## Os(0001)–1L Bi2Se3 interface
ML-r²SCAN+rVV10 with HSE06 band edges results
remark: this method failed a lab check
E_c − E_F at the interface: -0.65 eV

## ZrWMoO7 [P21, No. 4], O(i) diffusion, path: the easiest
ML-r²SCAN+rVV10 on a learned potential's paths results
migration barrier E_m: 0.85 eV

## MoS2 [P63/mmc, No. 194], Ni dopant on a Mo site, in the growth that favours it most
ML-r²SCAN+rVV10 with HSE06 band edges results
remark: further charges may be stable
formation energy (E_F = E_g/2): 2.94 eV

## Er(SH)2Br(10-1) [P21/m, No. 11], from the bulk band edges
ML-r²SCAN+rVV10 results
remark: 4f levels left out
ionization potential: 6.19 eV

## Na2S5(110) contacted by Sb2Te(0001)
ML-r²SCAN+rVV10 with HSE06 band edges results
remark: this method failed a lab check
E_c − E_F at the interface: 1.61 eV

## CsKRb4Fe2F12 [P-1]
ML-r²SCAN+U results
predicted bandgap: 3.83 eV

## amorphous Mg0.58Al0.42O0.58N0.42
ML-r²SCAN with HSE06's shift results
remark: a learned potential made the glass; this method failed a lab check
predicted optical band gap E_g from the Tauc plot: 3.37 eV

## LaSnZn3 [I4mm, No. 107]
ML-r2SCAN meta-GGA results
heat of formation: -0.48 eV atom⁻¹